Estimates for ideal, clean interfaces

## Pnma Ca2Ge(001) on C2/c Y2SiO5(11-1)
surrogate r2SCAN+rVV10 results
work of separation (WoS): 1.18 J m-2

## Na3As(0001)/GaSb(111)A stack
surrogate r2SCAN+rVV10 results
work of separation (WoS): 0.71 J m-2

## BaAg2(011)/Ti2GaC(10-10) stack
surrogate r2SCAN+rVV10 results
work of separation (WoS): 1.17 J m-2

## FeP2(010)/Fe2O3(01-12) stack
surrogate r2SCAN+rVV10 results
work of separation (WoS): 1.53 J m-2

## Fd-3m ZrW2(110) on P6422 TaSi2(10-10)
surrogate r2SCAN+rVV10 results
work of separation (WoS): 5.29 J m-2

## TaN(10-11) (P-6m2)/Dy(10-11) stack
surrogate r2SCAN+rVV10 results
work of separation (WoS): 3.36 J m-2

## KHoS2(10-14)/KH(110) stack
surrogate r2SCAN+rVV10 results
work of separation (WoS): 0.62 J m-2

## FeS2(100)/CaO(100) stack
surrogate r2SCAN+rVV10 results
work of separation (WoS): 0.56 J m-2

## CuAl(10-1)/TiAl(110) stack
surrogate r2SCAN+rVV10 results
work of separation (WoS): 3.13 J m-2

## KF(100)/RbNdS2(10-14) stack
surrogate r2SCAN+rVV10 results
work of separation (WoS): 0.4 J m-2

## BaO-ended BaTiO3(001)–Ir(001) interface
surrogate r2SCAN+rVV10 results
remark: this method failed a lab check: a work of adhesion's change between two substrates
interfacial cleavage energy: 1.05 J m-2

## Ti2C(111)/Ta2C(0001) stack
surrogate r2SCAN+rVV10 results
work of separation (WoS): 6.11 J m-2

## NaN3(01-12)/LiOH(001) stack
surrogate r2SCAN+rVV10 results
work of separation (WoS): 0.24 J m-2

## SrF2(110)/Sr2TiO4(110) stack
surrogate r2SCAN+rVV10 results
work of separation (WoS): 0.75 J m-2

## B2O3(01−11)–K(110) interface
surrogate r2SCAN+rVV10 results
remark: this method failed a lab check: a work of adhesion's change between two substrates
interfacial cleavage energy: 0.53 J m-2

## P6/mmm LaGa2(0001) on Fm-3m Rb2PbCl6(111)
surrogate r2SCAN+rVV10 results
remark: this method failed a lab check: work of separation
work of separation (WoS): 3.57 J m-2

## SiTe2(10-10)/HgF2(110) stack
surrogate r2SCAN+rVV10 results
remark: this method failed a lab check: work of separation
work of separation (WoS): 0.43 J m-2

## AlP(100)/KMnF3(100) stack
surrogate r2SCAN+rVV10 results
work of separation (WoS): 1.57 J m-2

## NaTmS2(10-14)/AgGaS2(110) stack
surrogate r2SCAN+rVV10 results
work of separation (WoS): 0.67 J m-2

## Imma BaAg2(011) on Fd-3m Fe3O4(111)
surrogate r2SCAN+rVV10 results
work of separation (WoS): 1.48 J m-2

## tetragonal YSi2(103)/TiC(100) stack
surrogate r2SCAN+rVV10 results
work of separation (WoS): 1.95 J m-2

## Fm-3m Co(100) on I4/mmm OsAl2(001)
surrogate r2SCAN+rVV10 results
remark: this method failed a lab check: work of separation
work of separation (WoS): 3.23 J m-2

## SrS2(112)/BaCu2O2(001) stack
surrogate r2SCAN+rVV10 results
work of separation (WoS): 1.04 J m-2

## C2/m TiO(201) on P-6m2 NbN(10-12)
surrogate r2SCAN+rVV10 results
work of separation (WoS): 3.25 J m-2